Estimated by a model fitted to DFT

AlAs [F-43m], Zn on interstitial sites, q = +2, zinc-blende | ML-r2SCAN | kinetic barrier to long-range diffusion: 0.53 eV
ZnS, F_i, q = -1, zinc-blende | surrogate HSE06 | migration energy: 1.11 eV
MgO, interstitially diffusing Na [+1], rock-salt | estimated r2SCAN | rate-limiting migration barrier: 1.03 eV
HfZrO4, +2 state of Ta_int, ordered ferroelectric | surrogate HSE06 | migration energy: 2.47 eV
germanium, Br on Ge moving with a neighbouring V_Ge, q = -2 | ML-predicted r2SCAN | rate-limiting migration barrier: 1.22 eV
ZrSiO4, +2 state of Be on interstitial sites, zircon-type | ML-r2SCAN | activation energy for migration: 0.36 eV
3C-SiC, -2 state of substitutional Cd on the Si sublattice diffusing with a Si vacancy | ML-estimated HSE06 | kinetic barrier to long-range diffusion: 4.32 eV
ZrN [Fm-3m], vacancy-mediated indium diffusion, rock-salt, on N's site, paired with a vacancy of N | ML-r2SCAN | rate-limiting migration barrier: 3.89 eV